Estimated by a model fitted to DFT

Compound & Functional & Remark & Result \\
\hline
hexagonal Hf$_{5}$Al$_{3}$N(10$\bar{1}$0) grown on monoclinic LaTaO$_{4}$(100) & ML-estimated r2SCAN+rVV10 & this method failed a lab check: work of separation & work per unit area to separate the interface into two free surfaces 1.2 J/m² \\
rhombohedral trifluoride-structured AlF$_{3}$(11$\bar{2}$0) with a CuZn(110) overlayer & ML-estimated r2SCAN+rVV10 & this method failed a lab check: a work of adhesion's change between two substrates & reversible work per unit area to separate the interface into two free surfaces 0.27 J/m² \\
tetragonal AlInAs$_{2}$(001) [zincblende (100)] grown on orthorhombic PdP$_{2}$O$_{6}$(010) & ML-estimated r2SCAN+rVV10 & - & work per unit area to separate the interface into two free surfaces 0.71 J/m² \\
cubic BaSnO$_{3}$(110) grown on tetragonal BiOI(001) & ML-estimated r2SCAN+rVV10 & - & work per unit area to separate the interface into two free surfaces 0.34 J/m² \\